Surrogate-model predictions for known or invented materials:

| Formula | Symmetry | Method | Result |
|---|---|---|---|
| As₂BaPd₂ | P2₁/m | ML-r2SCAN+rVV10 | R at λ = 650 nm 58 % |
| Pt5Se7O24 | Pmmn | ML-DD-r2SCANH with spin-orbit coupling | DD-r2SCANH minimum direct gap minus fundamental gap 0.02 eV |
| CaGe₁₄MgY₄ | P4₂/mnm | ML-DFT (r2SCAN) | R at λ = 650 nm 71 % |
| Cu₂GaLaSr | R3̄ | ML-DFT (r2SCAN) | total DOS at the Fermi energy calculated with SOC 0.7 per eV per atom |
| CsZn4As3 | P4/mmm | ML-r2SCAN+rVV10 and r2SCAN | average LO phonon energy 21 meV |
| LaPdSn6 | P4/mmm | ML-DFT (r2SCAN) | light transmittance τv of a 10 nm layer 16 % |
| YMg13In14Ni | P4/mmm | ML-DFT (r2SCAN) | light transmittance τv of a 10 nm layer 16 % |
| BaGeInZn₂ | Pmmm | ML-DFT (r2SCAN) | small-sphere absorption in water over the 700–1350 nm range 5.8 μm²/μm³ |